Formula & Space group & Case & Functional & Remark & Result \\
\hline
melt-quenched amorphous SiO$_{2}$-SrO-La$_{2}$O$_{3}$ (33 mol% SrO and 13.6 mol% La$_{2}$O$_{3}$, balance SiO$_{2}$) & - & - & ML-r2SCAN meta-GGA & a learned potential made the glass & form. energy -3.3 eV/atom \\
trigonal TlGe$_{2}$Se$_{3}$ & P$\bar{3}$1m, no. 162 & (2$\bar{1}$$\bar{1}$2) surface plane & ML-r²SCAN+rVV10 & - & WF 4.7 eV \\